Machine-learning estimates, not calculations

Calculations on VIr3(111) on top of Pd(100) with surrogate r²SCAN+rVV10 yield a work of separation of 4.44 J/m2.
With surrogate r²SCAN+rVV10, we obtain for TiGa3(112) on top of Ca3Ti2O7(110) (remark: this method failed a lab check: work of separation) a work of separation of 1.27 J/m2.
Calculations on Pd(110) on top of Nb(110) with surrogate r²SCAN+rVV10 yield a work of separation of 5.09 J/m2.
Calculations on t-HfO2(001) on top of Cs2TeCl6(110) with surrogate r²SCAN+rVV10 yield a work of separation of 0.44 J/m2.
With surrogate r²SCAN+rVV10, we obtain for Cr3Si(100) on top of TmIn3(100) a work of separation of 3.27 J/m2.
With surrogate r²SCAN+rVV10, we obtain for MgF2(101) on top of ScAlO3(001) a work of separation of 1.19 J/m2.
Calculations on WC(10-10) on top of Co2B(101) with surrogate r²SCAN+rVV10 yield a work of separation of 4.73 J/m2.
Calculations on P4/mmm Ba2Nb5O9(001) on Fm-3m Ag(100) with surrogate r²SCAN+rVV10 yield a work of separation of 1.2 J/m2.